Estimates, from a fitted model

Table. ML-estimated enthalpy of formation [eV/at.].
U0.75Hf0.25SiO4 is -3.42
AmBr2 is -2.00
Th3Na2Se6S is -1.91
Sm6US12 is -2.19
U3Sb is -0.27
Th5Rh4 (Pnma) is -0.85
U2GeH4O10 is -2.24
ThCd is -0.21
UCuO4 is -2.48
NpF2 (P-3m1) is -3.68
Pu2.08Mg0.92O6 is -3.29
Na3UO3N is -2.17
U6Cu23 is -0.02
ULaO4 is -3.83
Th5Mg24 is -0.04
Pu1.8U0.2O3 is -3.49
Eu2U2CoTe2O14 is -2.62
Pu2MgSn (Fm-3m) is -0.53
ThTc2S6 is -1.12
Sr2UNiO6 is -3.01
Sm2U2Ge2Se3S2 is -1.59
LaPo is -1.55
U2SO2 is -3.03
UAg is 0.10